Estimated by a model fitted to DFT

Compound	Symmetry	Case	Theory	Result
alpha-BeO	-	substitutional Ge on the Be site as a nearest neighbour of O substituting for Be	ML-estimated HSE06	binding energy of the pair in charge state -2 2.46 eV
wurtzite GaN	P63mc	Ti occupying one Ga site adjacent to O on the N sublattice	ML-predicted HSE06	charge-conserving binding energy for O_N(+1) + Ti_Ga(0) → O_N–Ti_Ga(+1) 0.24 eV
cubic AlAs	-	Se on As's site next to interstitial H	estimated HSE06	E_B (neutral) 2.39 eV
diamond cubic Si	Fd-3m	substitutional As on the Si sublattice next to Fe substituting for Si	surrogate HSE06	neutral-state association energy 0.33 eV